Surrogate-model predictions.

ML-r²SCAN predicts that the VCoSi/F-terminated diamond (100) interface has an energy per unit interface area of -1.5 J/m^2.

ML-r²SCAN predicts that an isolated Ga impurity in face-centered cubic aluminum has a solution energy relative to the elemental solute of 0.3 eV.

ML-r²SCAN+rVV10 predicts that a BaPb4S12SiTa2(10-1) slab [P2_1, No. 4] has a valence band maximum below the vacuum level of 5.4 eV.

ML-r²SCAN with HSE06's shift predicts that a-Y0.5Al0.26Ga0.18P0.06O1.56 (remark: a learned potential made the glass; this method failed a lab check) has a predicted Tauc-plot optical bandgap of 5.3 eV.

ML-r²SCAN predicts that Co7Fe3Ho3Si10Sr2 [C2, No. 5] has a ρ(300 K) of 55 uOhm cm.

ML-r²SCAN+U+rVV10 predicts that Br6In2KTi [P1, No. 1] has a predicted band gap Eg of 1.6 eV.

ML-r²SCAN with HSE06's shift gives a-Ga0.33Se0.67 (remark: a learned potential made the glass; this method failed a lab check) a predicted Tauc-plot optical bandgap of 1.6 eV.

ML-r²SCAN gives Ga2O7SiSr2 [P2_1, No. 4] (remark: without LO-TO splitting) a highest Γ-point phonon frequency of 970 cm⁻¹.